# Estimates from a network trained on simulations for known or invented materials

When Ni2 Pt1 Sc6 (#71) is calculated with ML-r2SCAN, the incompressibility is 89 GPa.
When Au(111) on ZnGa2O4(001) (spinel structure) is calculated with ML-r2SCAN+rVV10 with HSE06 band edges, the barrier height ΦBn is 1.74 eV.
We ran ML-HSE06+SOC on In0.3125Ga0.6875As0.375Sb0.625/In0.5625Al0.4375As0.4375Sb0.5625 on InAs0.3125P0.6875(001) (remark: this method failed a lab check) and found that its valence band offset of the first layer with respect to the second layer is 0.19 eV.
When the junction between InAsP (37.5% P) and AlSb, strained to InP (110) is calculated with ML-HSE06+SOC (remark: this method failed a lab check), the valence band offset of the first layer with respect to the second layer is -0.52 eV.
When Cd1 Mo4 S7 Sn2 (#9) is calculated with ML-r2SCAN, the electronic contribution to the dielectric constant from r2SCAN is 14.2.
We ran ML-r2SCAN+rVV10 on a (01-15)-oriented surface of Sr2 Te3 (#166) and found that its vacuum work function is 4.44 eV.
We ran ML-r2SCAN+U on Hg6 Mn1 O8 Sn1 (#123) (remark: without LO-TO splitting) and found that its highest-frequency Γ mode without LO–TO splitting is 689 cm⁻¹.
We ran ML-r2SCAN+rVV10 on amorphous Si0.81Sr0.19O1.81 (remark: a learned potential made the glass) and found that its density (d) is 2.73 g/cm³.